According to ML-r2SCAN with HSE06's shift, amorphous Si–Hf–O–N (19.9 at.% Si, 16.3 at.% Hf, 46.6 at.% O and 17.2 at.% N) (remark: a learned potential made the glass; this method failed a lab check) has a predicted Tauc gap of 4.40 eV. At the ML-r²SCAN level, PmScGeO5 [P4/nmm] (remark: 4f levels left out) shows a predicted energy band gap of 3.88 eV.